| Compound | Method | Remark | Hole barrier from the first layer into the second [eV] |
|---|---|---|---|
| interface of SrSnO3 with La0.5Bi0.5InO3 (substrate: SrTiO3(001)) | an ML model of a dielectric-dependent hybrid + SOC | this method failed a lab check | -1.56 |
| interface of LaGa0.25Y0.75O3 with LaScO3 (substrate: BaHf0.75Ti0.25O3(001)) | an ML model of a dielectric-dependent hybrid + SOC | this method failed a lab check | -0.02 |
| interface of KTaO3 with BiAl0.25Sc0.75O3 (substrate: BaSn0.25Ti0.75O3(001)) | an ML model of a dielectric-dependent hybrid + SOC | this method failed a lab check | -0.83 |
| interface of β-Al1.25In0.25Ga0.5O3 with β-AlIn0.5Ga0.5O3 (substrate: β-Al0.75In0.5Ga0.75O3(001)) | an ML model of a dielectric-dependent hybrid + SOC | this method failed a lab check | -0.16 |
| K0.5Na0.5Ta0.25Nb0.75O3/SrHf0.25Ge0.75O3 on KTaO3(001) | an ML model of a dielectric-dependent hybrid + SOC | this method failed a lab check | -0.04 |
| interface of KNbO3 with SrHf0.25Sn0.75O3 (substrate: AgNbO3(001)) | an ML model of a dielectric-dependent hybrid + SOC | this method failed a lab check | 0.59 |
| interface of SrZrO3 with BaSnO3 (substrate: PrInO3(001)) | an ML model of a dielectric-dependent hybrid + SOC | this method failed a lab check | 0.02 |
| interface of LaAlO3 with Na0.5Ag0.5TaO3 (substrate: BaZr0.75Ti0.25O3(001)) | an ML model of a dielectric-dependent hybrid + SOC | this method failed a lab check | -0.22 |
| interface of AgNbO3 with Ba0.5Sr0.5HfO3 (substrate: BaSnO3(001)) | an ML model of a dielectric-dependent hybrid + SOC | this method failed a lab check | 1.10 |
| interface of La0.5Y0.5Al0.5Ga0.5O3 with NaSbO3 (substrate: AgNbO3(001)) | an ML model of a dielectric-dependent hybrid + SOC | this method failed a lab check | 0.57 |
| NaTa0.25Sb0.75O3/K0.5Na0.5Nb0.5Sb0.5O3 on KTaO3(001) | an ML model of a dielectric-dependent hybrid + SOC | this method failed a lab check | -0.12 |
| interface of AgTaO3 with PbZr0.25Ti0.75O3 (substrate: KTaO3(001)) | an ML model of a dielectric-dependent hybrid + SOC | this method failed a lab check | -0.42 |
| interface of KTaO3 with La0.5Y0.5ScO3 (substrate: SrTiO3(001)) | an ML model of a dielectric-dependent hybrid + SOC | this method failed a lab check | -0.24 |
| interface of NaSbO3 with BaTiO3 (substrate: KTaO3(001)) | an ML model of a dielectric-dependent hybrid + SOC | this method failed a lab check | -0.85 |
| interface of β-Al0.75In0.5Ga0.75O3 with β-Al1.25In0.5Ga0.25O3 (substrate: β-Al0.25In0.25Ga1.5O3(010)) | an ML model of a dielectric-dependent hybrid + SOC | this method failed a lab check | 0.18 |
| SrSn0.75Ti0.25O3/SrZr0.25Ti0.75O3 on Sr0.5Pb0.5SnO3(001) | an ML model of a dielectric-dependent hybrid + SOC | this method failed a lab check | -0.52 |
| interface of β-In0.25Ga1.75O3 with β-AlIn0.25Ga0.75O3 (substrate: β-Al1.5In0.5O3(−201)) | an ML model of a dielectric-dependent hybrid + SOC | this method failed a lab check | 0.20 |
| interface of La0.5Bi0.5ScO3 with SrSnO3 (substrate: K0.5Ag0.5NbO3(001)) | an ML model of a dielectric-dependent hybrid + SOC | this method failed a lab check | 1.59 |
| β-Al0.25In0.25Ga1.5O3/β-Lu2O3 on β-Ga2O3(−201) | an ML model of a dielectric-dependent hybrid + SOC | this method failed a lab check | -0.58 |
| interface of Ba0.5Ca0.5Hf0.25Ti0.75O3 with KTaO3 (substrate: SrZr0.75Hf0.25O3(001)) | an ML model of a dielectric-dependent hybrid + SOC | this method failed a lab check | 0.07 |
| interface of β-AlIn0.5Ga0.5O3 with β-Al0.75Ga1.25O3 (substrate: β-Ga2O3(010)) | an ML model of a dielectric-dependent hybrid + SOC | this method failed a lab check | -0.07 |
| interface of LaAl0.5Sc0.5O3 with BaSnO3 (substrate: LaScO3(001)) | an ML model of a dielectric-dependent hybrid + SOC | this method failed a lab check | 0.57 |
| interface of KTa0.75Nb0.25O3 with SrHf0.75Sn0.25O3 (substrate: NdScO3(001)) | an ML model of a dielectric-dependent hybrid + SOC | this method failed a lab check | 0.50 |
| interface of KTaO3 with Ba0.5Sr0.5TiO3 (substrate: YScO3(001)) | an ML model of a dielectric-dependent hybrid + SOC | this method failed a lab check | -0.44 |
| interface of SrSnO3 with NaSbO3 (substrate: CaZr0.5Ge0.5O3(001)) | an ML model of a dielectric-dependent hybrid + SOC | this method failed a lab check | 0.23 |
| interface of β-Al2O3 with β-In0.25Ga1.75O3 (substrate: β-Ga2O3(010)) | an ML model of a dielectric-dependent hybrid + SOC | this method failed a lab check | -0.08 |
| interface of Ca0.5Pb0.5HfO3 with Sr0.5Pb0.5HfO3 (substrate: PrScO3(001)) | an ML model of a dielectric-dependent hybrid + SOC | this method failed a lab check | 0.23 |
| Ba0.5Sr0.5HfO3/LaScO3 on La0.5Bi0.5In0.5Y0.5O3(001) | an ML model of a dielectric-dependent hybrid + SOC | this method failed a lab check | -0.46 |
| interface of La0.5Y0.5Al0.75Sc0.25O3 with CaZrO3 (substrate: CaZr0.5Ge0.5O3(001)) | an ML model of a dielectric-dependent hybrid + SOC | this method failed a lab check | 0.33 |
| LaScO3/BiIn0.25Lu0.75O3 on KNbO3(001) | an ML model of a dielectric-dependent hybrid + SOC | this method failed a lab check | -1.03 |
| interface of PbSn0.25Ti0.75O3 with Ca0.5Pb0.5HfO3 (substrate: BiScO3(001)) | an ML model of a dielectric-dependent hybrid + SOC | this method failed a lab check | -0.19 |
| β-Al1.25Ga0.75O3/β-Al1.5Ga0.5O3 on β-Ga2O3(010) | an ML model of a dielectric-dependent hybrid + SOC | this method failed a lab check | 0.07 |